Machine-learning estimates, not calculations

compound & theory & remark & work of separation [J/m^2] \\
\hline
hexagonal Y$_{5}$Ge$_{3}$(0001)/hexagonal technetium(0001) & ML-r²SCAN+rVV10 & - & 3.14 \\
orthorhombic BaPdS$_{2}$(110)/orthorhombic calcium orthostannate (010) & ML-r²SCAN+rVV10 & - & 1.09 \\
cubic HoTl(100)/rhombohedral diyttrium carbide (10$\bar{1}$4) & ML-r²SCAN+rVV10 & - & 2.26 \\
AlB2-type yttrium disilicide (10$\bar{1}$1)/CdSb-type zinc monoarsenide (010) & ML-r²SCAN+rVV10 & this method failed a lab check: work of separation & 1.14 \\
Cmcm HfGe2(010) on Cmcm BaPd(111) & ML-r²SCAN+rVV10 & - & 1.86 \\
bcc lithium(110)/chalcopyrite zinc tin antimonide (110) & ML-r²SCAN+rVV10 & this method failed a lab check: work of separation & 1.48 \\
MAX-phase Ti$_{2}$AlN(10$\bar{1}$0)/rhombohedral RbLuS$_{2}$(0001) & ML-r²SCAN+rVV10 & this method failed a lab check: work of separation & 0.23 \\
bcc sodium(110)/rhombohedral aluminum fluoride (10$\bar{1}$4) & ML-r²SCAN+rVV10 & this method failed a lab check: work of separation & 0.92 \\